Rough figures, taken from calculations and perturbed at random

We ran approximate HSE06 on substitutional Y on the Hf site in the first coordination shell of Ca occupying one Hf site in monoclinic HfO2 (remark: the host may rearrange around Ca_Hf–Y_Hf(0); the host may rearrange around Ca_Hf–Y_Hf(-1)) and found that its transition level below conduction band (0/-1) is 5.18 eV.

We ran approximate HSE06 on Na on Ca's site next to interstitial F in fluorite CaF2 and found that its transition level above valence band (+1/0) is 1.18 eV.

When the C-on-O substitution directly beside a single Zr atom replacing Si in low quartz (SiO2) is calculated with approximate HSE06, the binding energy of the complex formed via C_O(0) + Zr_Si(0) → C_O–Zr_Si(0) is -0.36 eV.

We ran approximate HSE06 on strontium substituting for lanthanum beside hafnium substituting for aluminum in rhombohedral LaAlO3 (R-3c) and found that its association energy for Hf_Al(+1) + Sr_La(0) → Hf_Al–Sr_La(+1) is -0.18 eV.

We ran approximate HSE06 on substitutional lithium on the gallium sublattice paired with a lithium atom occupying a gallium site in β-Ga2O3 (remark: the host may rearrange around Li_Ga–Li_Ga(+2); the host may rearrange around Li_Ga–Li_Ga(+1)) and found that its transition level above valence band (+2/+1) is 1.43 eV.

When a complex of an As atom occupying a N site and a F_N substitution in wurtzite GaN (P63mc) is calculated with approximate HSE06, the fixed-charge binding energy for As_N(0) + F_N(0) → As_N–F_N(0) is 1.25 eV.

We ran approximate HSE06 on substitutional fluorine on the oxygen sublattice beside a fluorine atom occupying an oxygen site in θ-Al2O3 (C2/m) and found that its binding energy of the pair in charge state -2 is 0.87 eV.

We ran approximate r2SCAN on interstitial He atoms in charge state 0 in Si2N2O (orthorhombic) and found that its rate-limiting migration barrier (along [0 0 1]) is 0.29 eV.

We ran approximate HSE06 on the nearest-neighbour pair of one N atom in place of a host O atom and the Al-on-Ga substitution in InGaZnO4 (P2/m) (an ordered alloy) and found that its fixed-charge binding energy (q = -1) is 0.11 eV.

When Si on Zn moving with a neighbouring V_Zn [0] in ZnO (P63mc) (wurtzite) is calculated with approximate r2SCAN, the hopping barrier for long-range diffusion (within the (0 0 1) plane) is 2.16 eV.

We ran approximate HSE06 on the F_O substitutional defect in the first coordination shell of Ga substituting for Mg in B1 MgO and found that its E(+2/0) − E_VBM is 4.78 eV.

When carbon at a silicon site paired with carbon on the silicon site in 3C-SiC is calculated with approximate HSE06, the energy released by the reaction C_Si(0) + C_Si(0) + 2 h⁺ → C_Si–C_Si(+2) is 0.17 eV.

When a single Mn interstitial and Au substituting for Si on neighbouring sites in diamond cubic Si (Fd-3m) is calculated with approximate HSE06, the pair binding energy for a Fermi level at mid-gap is 1.25 eV.

We ran approximate HSE06 on interstitial Cu diffusion in ZnSe (F-43m) (zinc-blende, charge +1) and found that its activation energy for migration (in all three dimensions) is 0.95 eV.

When a complex of the Zr-on-Sc substitution and the O monovacancy at nearest-neighbour separation in cubic Sc2O3 (Ia-3) is calculated with approximate HSE06, the transition level above valence band (-1/-2) is 5.88 eV.

We ran approximate HSE06 on F_i [-1] in SiGe, ordered as zinc blende (the real alloy is random) and found that its diffusion barrier (in all three dimensions) is 0.59 eV.

When a nearest-neighbor pair of F on the O site and a F_O substitution in rutile GeO2 is calculated with approximate HSE06, the equilibrium binding energy at the conduction band's bottom is -0.26 eV.

When the first-neighbour pair formed by the O-on-As substitution and the Se-on-As substitution in zinc-blende GaAs (F-43m) is calculated with approximate HSE06 (remark: the host may rearrange around O_As–Se_As(0)), the +2/0 level below the conduction band minimum is 1.13 eV.

We ran approximate HSE06 on the interstitial Si atom in charge state +4 in rutile TiO2 and found that its migration barrier (along [0 0 1]) is 0.04 eV.

When O on the As sublattice next to H at an interstitial site in zinc-blende AlAs is calculated with approximate HSE06, the complex binding energy for total charge 0 is 1.92 eV.

We ran approximate HSE06 on the oxygen vacancy paired with the oxygen vacancy in monoclinic ZrO2 and found that its binding energy of the -1 complex is 0 eV.

We ran approximate HSE06 on Be at a site normally held by Al and substitutional B on the Al site side by side in wurtzite AlN and found that its binding energy of the neutral pair is 0.65 eV.

We ran approximate r2SCAN on Sn on the W site paired with a W vacancy in bcc W and found that its long-range migration barrier (in all three dimensions) is 2.26 eV.

When interstitial Al diffusion in Cu2O (Pn-3m) (cuprite, charge +1) is calculated with approximate r2SCAN (remark: The r2SCAN search in the smaller supercell gave a path whose top lies 0.6 eV above this path's highest saddle in that same cell; r2SCAN's barrier changed by +0.35 eV from the smaller supercell to the larger, so it may not be converged in the cell's size; In r2SCAN a form with the displaced host atom further from the guest, or the host further rearranged, lies up to 0.2 eV below the lowest compact form), the migration enthalpy (in all three dimensions) is 0.49 eV.

When substitutional N on the C sublattice beside Be at a C site in cubic diamond (C) is calculated with approximate HSE06, the binding energy (positive if they attract) (Be_C(-1) + N_C(+1) → Be_C–N_C(0)) is 2.94 eV.

We ran approximate HSE06 on S on the P sublattice with O on the P sublattice as its nearest neighbour in zinc-blende InP (F-43m) (remark: the host may rearrange around O_P–S_P(0)) and found that its neutral binding energy is 0.94 eV.

When Ta substituting for W beside N in place of one S atom in 2H-WS2 (P63/mmc) is calculated with approximate HSE06, the binding energy (positive if they attract) (N_S(-1) + Ta_W(-1) → N_S–Ta_W(-2)) is -0.39 eV.

When the first-neighbour pair formed by the La monovacancy and a single Hf atom replacing La in hexagonal La2O3 (P-3m1) is calculated with approximate HSE06 (remark: a level of Hf_La(0) may be missing; the host may rearrange around v_La(0)), the neutral-state association energy is 4.51 eV.

When the nearest-neighbour configuration of a single Ti atom replacing Hf and the La-on-Hf substitution in hafnon (HfSiO4) is calculated with approximate HSE06, the ε(0/-1) referenced to the valence band edge is 0.51 eV.

When H at an interstitial site and Ga occupying one Hf site on neighbouring sites in Hf0.5Zr0.5O2 in hafnia's polar orthorhombic form, with Hf and Zr in alternate (001) planes is calculated with approximate HSE06, the neutral binding energy is 5.08 eV.

When substitutional C on the N site and C on the N sublattice side by side in cubic BN is calculated with approximate HSE06, the binding energy when E_F lies at the conduction band's bottom is -0.9 eV.